* CsTlTcBr6 (#62): ML-r²SCAN+rVV10 density-of-states mass md* for holes 4.7 m_0
* Cs4Al2S5 (P-1), Cr on Cs's site, in the growth that favours it most: ML-r²SCAN with HSE06 band edges (remark: further charges may be stable) formation energy at the VBM for charge state +2 -0.68 eV
* BeNb3O6 (R-3), O vacancy: ML-r²SCAN with HSE06 band edges (remark: further charges may be stable) donor ionization energy (1+/0) 0.91 eV
* Sr2ScMn6Sb3Pd9Pt4 (P3m1): ML-DFT-r2SCAN predicted Eg (with SOC) 0.00 eV
* Sr6Mg3Ir2Rh (#156): ML-DFT-r2SCAN Im ε_inter at ħω = 0.5 eV 52
* Sc2LaF2 (#164): ML-r²SCAN+rVV10 Pugh ratio (K/G) 2.00
* PtSiSb2 (#229): ML-r²SCAN+rVV10 Im ε_inter at ħω = 2 eV 27.2
* La4Pd2N (#139): ML-r²SCAN+rVV10 unscreened intraband plasma energy 3.03 eV
* Sc4RhZn3 (#123): ML-DFT-r2SCAN ρ_calc 5.54 g/cm³
* zircon-type zirconium silicate (100) on top of orthorhombic barium titanate (010), coincidence cell 2: ML-r²SCAN+rVV10 with HSE06 band edges conduction-band edge of the film above that of the substrate 2.46 eV
* Al2GeO5 (Cmcm): ML-DFT-r2SCAN net magnetic moment μ 0.000 μ_B/atom
* Fe3Co3Si3Ni9Pt (#123): ML-DFT-r2SCAN DOS spin polarization at EF -47 %
* AgNO3 (#161): ML-DFT-r2SCAN maximum longitudinal piezoelectric modulus e 0.66 C/m²
* NaCaScBr6 (#163): ML-r²SCAN+rVV10 energy separation to the next conduction band 0.00 eV
* CsLu(CO3)2 (#15): ML-r²SCAN shifted to the HSE06 gap Abbe number 64
* HCuTe2 (#72): ML-r²SCAN+rVV10 ZPE 50.5 meV atom⁻¹
* YTaSn (#129): ML-DFT-r2SCAN C44 51.1 GPa
* MnGe6Se8 (R-3): ML-r²SCAN+rVV10 E-modulus 34.9 GPa
* Tl2S (#33): ML-r²SCAN+rVV10 T_Debye 112 K
* ZnSO4 (Pnma): ML-DFT-PBEsol net magnetic moment μ 0.000 μ_B/atom
* Rb2V6O13 (#12): ML-r²SCAN+U solar-weighted absorptance of an optically thick sample 80.8 %
* Li4Eu7Ni8SnP12 (#38): ML-DFT-r2SCAN DOS spin polarization at EF 42 %
* Gd3MnAuS7 (#201): ML-r²SCAN and HSE06 C12 47 GPa
* Gd6TeO12 (#148): ML-DFT-r2SCAN predicted volume deformation potential of the minimum direct band gap -3.21 eV